Rough figures, taken from calculations and perturbed at random

At the approximate HSE level, diffusion of interstitial Li in bixbyite Sc2O3 (charge state +1) shows a migration barrier (in all three dimensions) of 0.6 eV.